# A fitted model's guesses for materials that may not exist

junction between InGaAs (In content 50%) and MgSSe (Se content 68.75%), strained to InP (001) by ML-HSE06 with spin–orbit coupling (remark: this method failed a lab check) => VBM of In0.5Ga0.5As relative to MgS0.3125Se0.6875 1.91 eV
(114)-oriented ReAlSi surface in I4mm by ML-r2SCAN => IP 4.46 eV
amorphous Al17.9Si15.9B6O45.1N15 by ML-r2SCAN+rVV10 (remark: a learned potential made the glass) => density 2.72 g/cm3
SrHf0.75Ti0.25O3/PbTiO3 on LaInO3(001) by an ML model of a dielectric-dependent hybrid with spin–orbit coupling (remark: this method failed a lab check) => VBM of SrHf0.75Ti0.25O3 relative to PbTiO3 -1.26 eV
Ti3Mn4AlH in I-4m2 by ML-r2SCAN => bulk modulus B0 88 GPa
Pd7Te4 in P21212, (001) surface by ML-r2SCAN => *OH adsorption energy ΔE from r2SCAN 0.80 eV
junction between GaN and InAlN (In content 6.25%), strained to ZnO (0001) by ML-HSE06 with spin–orbit coupling (remark: this method failed a lab check) => VBM of GaN relative to In0.0625Al0.9375N 0.48 eV
C16H11NO3 in P-1 by ML-r2SCAN+rVV10 => ΔHf -0.14 eV atom⁻¹
Sn (100) bonded to spinel-structured ZnGa2O4 (001) by ML-r2SCAN+rVV10 (remark: this method failed a lab check) => W_sep 0.72 J m⁻²
Sr2Ge (distrontium germanide) in Pnma, La dopant on a Sr site by ML-r2SCAN with HSE06 band edges (remark: further charges may be stable) => donor level (+/0) above Ev 0.77 eV
CaSnO3/PbHf0.5Ti0.5O3 on PbHf0.75Sn0.25O3(001) by an ML model of a dielectric-dependent hybrid with spin–orbit coupling (remark: this method failed a lab check) => CBM of PbHf0.5Ti0.5O3 relative to CaSnO3 0.36 eV
Cu(111) on TiO2(101) (rutile structure) by ML-r2SCAN+rVV10 with HSE06 band edges => Schottky barrier height for electrons 0.42 eV
SrSe3 (100) [P-421m] with an As2O5 (101) overlayer by ML-r2SCAN+rVV10 (remark: this method failed a lab check) => W_sep 0.80 J m⁻²
HgCd2Se2S in Cmc21, Er dopant on a Cd site by ML-HSE06 (remark: further charges may be stable; 4f levels left out) => donor level (+/0) above Ev 1.19 eV
amorphous SiO2/HfO2 with a dipole layer of Pm oxide (3.6×10¹⁴ cations/cm²) by ML-r2SCAN (remark: a learned potential made the glass; this method failed a lab check; the HfO2 is largely crystalline) => Vth shift -0.546 V
BaW2O7 in P21/c by ML-r2SCAN => clamped-ion permittivity ε∞ computed with the r2SCAN functional 4.30
amorphous B58Mo32Sc10 oxide by ML-r2SCAN (remark: a learned potential made the glass) => static dielectric constant ε0 7.38
(010)-oriented CaTb2Se4 surface in Pnma by ML-r2SCAN+rVV10 (remark: 4f levels left out) => IP 5.60 eV
Pd2PtSn4 in R-3m by ML-r2SCAN => bulk modulus B0 109 GPa
Sr4SeSi3 in Pmm2 by ML-r2SCAN => ΔHf -0.94 eV atom⁻¹
film of largely disordered Lu on amorphous Al2O3, with 2 interfacial O atoms per nm² by ML-r2SCAN (remark: a learned potential made the glass) => rigid work of separation 4.74 J m⁻²
Ag2HgGeTe2S2 in C2, Br on Te's site by ML-r2SCAN+rVV10 with HSE06 band edges (remark: further charges may be stable) => donor level (+/0) above Ev 0.84 eV
CrPSe2Mg2 in C2/m by ML-r2SCAN+rVV10 => bulk modulus B0 77 GPa
RhSn2/β-Ga2O3 (010) contact by ML-r2SCAN with HSE06 band edges (remark: this method failed a lab check) => Schottky barrier height for electrons 0.91 eV